Machine-learning estimates, not calculations

orthorhombic hafnium dioxide (space group Pca21), defect pair of a niobium atom occupying a hafnium lattice site and a phosphorus atom occupying a hafnium lattice site; surrogate HSE06 (remark: shallow levels aren't counted); transition level (+1/-1) above Ev 4.15 eV
wurtzite gallium(III) nitride, defect pair of a manganese atom occupying a gallium lattice site and a zinc atom occupying a gallium lattice site; ML-estimated HSE06; complex binding energy (EF at the VBM, isolated defects minus complex) 0.75 eV
quartz (silicon dioxide) (space group P3221), defect pair of a nitrogen atom occupying an oxygen lattice site and a niobium atom occupying a silicon lattice site; estimated HSE06; complex binding energy ((N_O–Nb_Si)[-1] formed from N_O[-1] + Nb_Si[0], isolated defects minus complex) 0.41 eV
tetragonal zirconium oxide (space group P42/nmc), migration of the rhenium interstitial, tetragonal, neutral; surrogate r2SCAN; migration barrier 1.76 eV
bixbyite indium sesquioxide (space group Ia-3), defect pair of a fluorine atom occupying an oxygen lattice site and a selenium atom occupying an oxygen lattice site; ML-HSE06 (remark: shallow levels aren't counted); transition level (+7/+5) above Ev 0.28 eV
β-Ga2O3 (space group C2/m), S on O's site next to interstitial Na; surrogate HSE06 (remark: shallow levels aren't counted); transition level (+5/+3) above Ev 0.88 eV
monoclinic HZO (space group Pc), defect pair of a calcium atom occupying a hafnium lattice site and the iron interstitial, compositionally ordered alloy; ML-estimated HSE06; complex binding energy (EF at the CBM, isolated defects minus complex) -0.12 eV
4H-SiC (space group P63mc), P on Si's site next to Pd on C's site; ML-HSE06 (remark: shallow levels aren't counted); double donor level (+2/+1) above Ev 0.56 eV
zinc-blende SiGe (space group F-43m), Ga on Si's site next to N on Ge's site, an ordered alloy; ML-predicted HSE06; complex binding energy ((Ga_Si–N_Ge)[0] formed from Ga_Si[-1] + N_Ge[+1], isolated defects minus complex) 1.04 eV
α-aluminium oxide, defect pair of a gallium atom occupying an aluminum lattice site and a nitrogen atom occupying an oxygen lattice site; ML-predicted HSE06; complex binding energy (EF at the VBM, isolated defects minus complex) 0 eV
alpha-germanium, defect pair of indium on a lattice site and tellurium on a lattice site; estimated HSE06; complex binding energy ((In_Ge–Te_Ge)[+1] formed from In_Ge[-1] + Te_Ge[+2], isolated defects minus complex) 0.89 eV
Cu2O (space group Pn-3m), Pd migration by the interstitial mechanism, cuprite, charge 0; estimated r2SCAN; migration barrier 0.64 eV